Machine-learning estimates, not calculations

When one Pt atom in place of a host C atom adjacent to Cl occupying one C site in 4H-SiC is calculated with ML-estimated HSE06 (remark: shallow levels aren't counted), the transition level above valence band (+2/+1) is 1.66 eV.
When one P atom in place of a host Hf atom immediately neighbouring an interstitial F atom in monoclinic HfO2 is calculated with estimated HSE06, the binding energy associated with P_Hf(+1) + F_i(0) → P_Hf–F_i(+1) is 0.58 eV.
We ran ML-estimated HSE06 on C on O's site next to a vacancy of Al in theta-Al2O3 and found that its association energy for C_O(+3) + v_Al(-1) → C_O–v_Al(+2) is 6.93 eV.